Ag2CdSnS4 (Imm2)
functional: ML-r²SCAN
effective mass of electrons: 0.13 m0

Tl (0001)/KTaO3 (110)
functional: ML-r2SCAN+rVV10 with HSE06 band edges
E_c − E_F at the interface: -0.5 eV